Properties predicted by machine learning for known or invented materials.

ML-r²SCAN gives Ta solute in Al at 400 K a free energy of segregation to grain boundaries of -0.33 eV.
ML-r²SCAN gives F solute in Au at 450 K a free energy of segregation to grain boundaries of -0.49 eV.